formula; symmetry; method; hole mass [m_e]
KAgGeTe2S; Imm2; ML-r2SCAN+rVV10; 0.5
Cs2BaH4; I4/mmm; ML-r2SCAN; 0.9